Machine-learning estimates, not calculations

| formula | space group | case | theory | migration barrier [eV] |
|---|---|---|---|---|
| 3C-SiC | F-43m | migration of the As_{Si}–Va_{Si} pair, q = -2 | ML-DFT-r2SCAN | 3.34 |